Task: estimate the ML-r2SCAN+rVV10 result for a-Ge₀.₄₄Sb₀.₁₅Te₀.₃₃S₀.₀₈ (remark: a learned potential made the glass).
Answer: density (d) 5.4 g/cc

Q: What does ML-r2SCAN+rVV10 give for a-SiZrOxNy (Si:Zr = 95:5, O:N = 36:64) (remark: a learned potential made the glass)?
A: The density (d) is 3.0 g/cc.

Q: What does ML-r2SCAN+rVV10 give for a-Te₀.₈₃Hf₀.₁₇O₂ (remark: a learned potential made the glass)?
A: The density (d) is 6.0 g/cc.

Q: What does ML-r2SCAN+rVV10 give for amorphous Sn74Zn13In8Hf5 oxide (remark: a learned potential made the glass)?
A: The density (d) is 6.7 g/cc.

Task: estimate the ML-r2SCAN+rVV10 result for amorphous Hf64Ba22Al14 oxynitride with 44% N (remark: a learned potential made the glass).
Answer: density (d) 7.8 g/cc

Task: estimate the ML-r2SCAN+rVV10 result for a-AlSnOxNy (Al:Sn = 63:37, O:N = 35:65) (remark: a learned potential made the glass).
Answer: density (d) 4.7 g/cc

Task: estimate the ML-r2SCAN+rVV10 result for amorphous Hf42Al35Si23 oxide (remark: a learned potential made the glass).
Answer: density (d) 5.8 g/cc

Q: What does ML-r2SCAN+rVV10 give for amorphous Al55La45 oxynitride with 41% N (remark: a learned potential made the glass)?
A: The density (d) is 4.9 g/cc.

Q: What does ML-r2SCAN meta-GGA give for a-Ti₀.₂₃Y₀.₁₃Zr₀.₁₁Si₀.₅₃ (remark: a learned potential made the glass)?
A: The density (d) is 4.5 g/cc.

Task: estimate the ML-r2SCAN+rVV10 result for a-Ag₀.₀₅Sb₀.₅₁Se₀.₄₄ (remark: a learned potential made the glass).
Answer: density (d) 5.7 g/cc

Q: What does ML-r2SCAN+rVV10 give for a-Zr₀.₉₅Al₀.₀₅O₁.₉₇₅ (remark: a learned potential made the glass)?
A: The density (d) is 5.4 g/cc.

Q: What does ML-r2SCAN+rVV10 give for a-Ga₀.₆₈Ta₀.₃₂O₁.₈₂ (remark: a learned potential made the glass)?
A: The density (d) is 6.1 g/cc.

Q: What does ML-r2SCAN+rVV10 give for amorphous Ga71Mg21Sn8 oxide (remark: a learned potential made the glass)?
A: The density (d) is 5.0 g/cc.

Task: estimate the ML-r2SCAN meta-GGA result for Fe₀.₇₄P₀.₂₆ metallic glass (remark: a learned potential made the glass).
Answer: density (d) 7.0 g/cc

Task: estimate the ML-r2SCAN+rVV10 result for a-Hf₀.₅₁Ca₀.₂₈Sr₀.₂₁O₁.₅₁ (remark: a learned potential made the glass).
Answer: density (d) 6.6 g/cc

Task: estimate the ML-r2SCAN+rVV10 result for a-Sn₀.₇₉Mg₀.₂₁O₁.₇₉ (remark: a learned potential made the glass).
Answer: density (d) 6.1 g/cc